Provenance: each value below was estimated by a machine-learned model emulating the named method, and none was calculated or measured. Some random noise has been added.

If estimated HSE06 is used for Cr on a host lattice site and a single N interstitial on neighbouring sites in silicon, the resulting pair stabilization energy (energy saved by combining two neutral defects into a neutral complex) is 2.59 eV.
For reference, the estimated HSE06 binding energy (cost of moving the two defects far apart, all species neutral) for germanium containing Be on a host lattice site and F substituting for Ge as nearest neighbours is 1.2 eV.
For a system consisting of the nearest-neighbour configuration of a single Li atom replacing Sn and the Ta_i defect in litharge-type SnO, the estimated HSE06 binding energy (neutral pair relative to its separate neutral parts, positive if bound) is 1.3 eV.
As for the F_i defect adjacent to a single Sc interstitial in β-Ga2O3, the neutral-state binding energy with estimated HSE06 comes out at 4.0 eV.
[estimated HSE06] The complex binding energy (sum of the two neutral formation energies minus that of the neutral pair) for Na occupying one Si site paired with an interstitial Fe atom at nearest-neighbour distance in SiGe (F-43m) is 2.1 eV.
Our estimated r2SCAN estimate of the relaxed work of separation for the Ir(111)/HfO2(111) (baddeleyite structure) boundary decorated with H at an areal density of 2.1 nm^-2 (remark: not checked against measurements) is 0.6 J/m2.
Estimated HSE06 | interstitial W next to the N_i defect in Si (remark: all defects neutral) | binding energy | 1.4 eV
Estimated HSE06 | interstitial vanadium adjacent to a single N interstitial in bulk hexagonal BN | binding energy (cost of moving the two defects far apart, all species neutral) | about 4.0 eV
Estimated r2SCAN bulk-to-interface segregation energy for an extra Ta atom between lattice sites at the boundary between Si(001) and a film of amorphous Sc0.8Y0.2O1.5 (remark: an idealized interface; a learned potential made the glass): about 0.4 eV.
